Surrogate-model predictions

monoclinic ZrO2 (space group P21/c), Al on Zr's site next to Ta on Zr's site | ML-estimated DFT-HSE06 | binding energy (positive if they attract) (Al_Zr(0) + Ta_Zr(+1) → Al_Zr–Ta_Zr(+1)) 0.14 eV
AlN, Li substituting for Al next to interstitial Cr | estimated DFT-HSE06 | binding energy (positive if they attract) (between neutral defects) 6.49 eV
GaN, Na substituting for Ga next to Ti substituting for Ga | ML-predicted DFT-HSE06 | binding energy (positive if they attract) (Na_Ga(-1) + Ti_Ga(+1) → Na_Ga–Ti_Ga(0)) 0.86 eV
MgO, interstitial H next to interstitial K | estimated DFT-HSE06 | binding energy (positive if they attract) (Fermi level at the conduction band's bottom) 0.78 eV
4H-SiC, Mo substituting for Si next to Sn substituting for C | ML-estimated DFT-HSE06 | binding energy (positive if they attract) (between neutral defects) 0.63 eV
zinc-blende Si$_{0.5}$Ge$_{0.5}$, Pt substituting for Si next to a Si vacancy, alloy in an ordered configuration | estimated DFT-HSE06 | binding energy (positive if they attract) (Pt_Si(-1) + v_Si(-1) → Pt_Si–v_Si(-2)) 0.57 eV
baddeleyite-type HfO$_2$, Si substituting for O next to interstitial N | ML-DFT-HSE06 | binding energy (positive if they attract) (Si_O(-2) + N_i(-1) → Si_O–N_i(-3)) 0.89 eV
2H-MoS2 (space group P63/mmc), Fe on Mo's site next to Ni on Mo's site | ML-estimated DFT-HSE06 | binding energy (positive if they attract) (Fermi level at the conduction band's bottom) -0.08 eV
cubic Y$_2$O$_3$ (space group #206), Sn substituting for Y next to Zn substituting for Y | estimated DFT-HSE06 | binding energy (positive if they attract) (Sn_Y(-1) + Zn_Y(-3) → Sn_Y–Zn_Y(-4)) -0.26 eV
InGaZnO$_4$ (space group #10), Ca substituting for Zn next to Fe substituting for In, alloy in an ordered configuration | estimated DFT-HSE06 | binding energy (positive if they attract) (Ca_Zn(0) + Fe_In(+1) → Ca_Zn–Fe_In(+1)) 0.21 eV
sapphire (Al$_2$O$_3$), Ta substituting for Al next to an O self-interstitial | surrogate DFT-HSE06 | binding energy (positive if they attract) (between neutral defects) 5.42 eV
β-Si$_3$N$_4$, P substituting for N next to Ti substituting for Si | ML-estimated DFT-HSE06 | binding energy (positive if they attract) (P_N(+2) + Ti_Si(0) → P_N–Ti_Si(+2)) 0.88 eV
β-Ga2O3 (space group C2/m), Ca on Ga's site next to Si on Ga's site | ML-estimated DFT-HSE06 | binding energy (positive if they attract) (between neutral defects) 3.98 eV
h-BN, N-on-B antisite next to Na substituting for B | ML-predicted DFT-HSE06 | binding energy (positive if they attract) (N_B(+2) + Na_B(0) → N_B–Na_B(+2)) 2.37 eV
rhombohedral LaAlO$_3$ (space group #167), La-on-O antisite next to Re substituting for Al | ML-predicted DFT-HSE06 | binding energy (positive if they attract) (La_O(+1) + Re_Al(+2) → La_O–Re_Al(+3)) 1.1 eV
ZnO, interstitial Cr next to interstitial H | estimated DFT-HSE06 | binding energy (positive if they attract) (Cr_i(+1) + H_i(+1) → Cr_i–H_i(+2)) -0.26 eV